Estimated by a model fitted to DFT

hexagonal La2O3 (space group P-3m1), F on O's site next to S on O's site by ML-estimated HSE → binding energy (isolated defects minus complex) for E_F = E_v + E_g/2 0.19 eV
monoclinic HfO2 (space group P21/c), Be on Hf's site next to Fe on Hf's site by surrogate HSE → binding energy (isolated defects minus complex) for (Be(Hf)-Fe(Hf))′ formed from Be(Hf)× + Fe(Hf)′ 0.74 eV
m-zirconia, Mn(Zr)-Ge(Zr) associate by ML-predicted HSE → binding energy (isolated defects minus complex) for (Ge(Zr)-Mn(Zr))• formed from Ge(Zr)× + Mn(Zr)• 0.3 eV
gallium nitride (GaN), vanadium interstitial complexed with Nb on the Ga site by surrogate HSE → binding energy (isolated defects minus complex) for (Nb(Ga)-vanadium(i))• formed from Nb(Ga)× + vanadium(i)• 1.06 eV
alpha-alumina, Cu(i)-Zr(Al) associate by ML-estimated HSE → binding energy (isolated defects minus complex) for (Zr(Al)-Cu(i))•• formed from Zr(Al)• + Cu(i)• -0.07 eV
monoclinic IGZO (InGaZnO4) (space group P2/m, monoclinic), Fe(i)-P(O) associate, alloy in an ordered configuration by estimated HSE → binding energy (isolated defects minus complex) for E_F = E_v + E_g/2 0.62 eV